Please note that all values here are machine-learned estimates of the indicated method's results, not actual calculations or measurements. Some random noise has been added.

The entry for the VN/Si(110) heterointerface hosting an interstitial Ru atom (remark: an idealized interface) records the estimated r2SCAN segregation energy (best interface site versus semiconductor bulk, negative values favour pile-up) as -0.6 eV.
Q: What is the estimated r2SCAN best-site segregation energy (interface minus semiconductor interior) for an interface between Mo3Ge (A15) and Ge(001) containing a single Cl interstitial (remark: an idealized interface)? A: -3.4 eV.
With the estimated r2SCAN functional, the best-site segregation energy for Sc at an interstitial site at an interface site in the TaMoN (relaxed from COD 1525430)/Si(001) stack (remark: an idealized interface) works out to about -2.5 eV.
Turning to N occupying one Si site located at the Si(110)/Gd3Si5 (AlB2 type with ordered vacancies) boundary (remark: an idealized interface), the estimated r2SCAN energy of segregation (dopant at the optimal interface site minus dopant in the semiconductor) amounts to about -3.1 eV.
Going by estimated r2SCAN, the interfacial segregation energy (energy at the preferred interface site, taking the semiconductor interior as zero) for Hf on Si(110) with Al at an interstitial site at the interface (remark: an idealized interface) should be -2.6 eV.
The estimated r2SCAN prediction for the dopant segregation energy (best interface site relative to the semiconductor interior, negative if the interface is preferred) of In on the Ge sublattice at the buried interface of Ca5Si3-covered Ge(001) (remark: an idealized interface) is about -0.8 eV.
In the estimated r2SCAN description of the VRh/Si(001) heterointerface hosting the Zn_Si substitutional defect (remark: an idealized interface), the interfacial dopant segregation energy is -2.10 eV.
Modelling a substitutional Be atom at the Ti2N/Ge(111) interface (remark: an idealized interface) with estimated r2SCAN, one finds that the interfacial segregation energy is -0.7 eV.
With the estimated r2SCAN functional, the segregation energy (dopant energy at the best interface site minus that inside the semiconductor) for the ZrSi2 (C49)/Ge(111) heterointerface hosting one W atom in an interstitial position (remark: an idealized interface) works out to -2.5 eV.
Checked the estimated r2SCAN best-site segregation energy for an extra Mo atom between lattice sites at the interface of Si(111) with an overlayer of VIr (remark: an idealized interface) and got about -1.79 eV.
For Zn at an interstitial site at the interface of Ni3Ge on SiGe(001) (remark: an idealized interface), the segregation energy (negative when the best interface site is more stable than a site inside the semiconductor) at the estimated r2SCAN level of theory is about -2.32 eV.
With exchange and correlation described by estimated r2SCAN, the dopant segregation energy (positive if the dopant prefers the semiconductor interior to every interface site) for the Au interstitial located at the Si(001)/Zr5Ge3 boundary (remark: an idealized interface) is about -4.74 eV.
The estimated r2SCAN value of the segregation energy (final minus initial energy as the dopant leaves the semiconductor interior for the best interface site) for Fe at an interstitial site in the interfacial region of ZrGe/Si(001) (remark: an idealized interface) is about -2.9 eV.
With the estimated r2SCAN functional, the segregation energy (energy change on moving the dopant from inside the semiconductor to its most stable interface site) for the amorphous Y2Zr2O7/Si3Ge(001) interface with one Fe atom in an interstitial position (remark: an idealized interface; a learned potential made the glass) works out to -0.8 eV.
The estimated r2SCAN prediction for the interface segregation energy (lowest-energy interface site minus semiconductor bulk site) of the Co_i defect sitting between the YIn3 film and the Si(110) surface (remark: an idealized interface) is about -1.89 eV.
